Task: estimate the ML-r2SCAN+rVV10 result for Hf4Cu7GeRu4S20 in I-4.
Answer: bulk modulus 93 GPa

Q: What does ML-r2SCAN+rVV10 give for K₈Sb₃C₄S₂N in Pbam?
A: The bulk modulus is 21.7 GPa.

Q: What does ML-r²SCAN give for HfGaAl in C2/m?
A: The bulk modulus is 120 GPa.

Q: What does ML-r²SCAN give for VAlN₄ in P1̄?
A: The bulk modulus is 186 GPa.

Q: What does ML-r²SCAN give for Ca₂LuInSe₄ in Cmmm?
A: The bulk modulus is 50.0 GPa.

Q: What does ML-r2SCAN+rVV10 give for InGe₄Au₂C in Pmma?
A: The bulk modulus is 97 GPa.

Task: estimate the ML-r²SCAN result for GaHfTaO6 in Pbcn.
Answer: bulk modulus 224 GPa

Q: What does ML-r2SCAN+rVV10 give for Cs₂RbO in C2/m?
A: The bulk modulus is 8.0 GPa.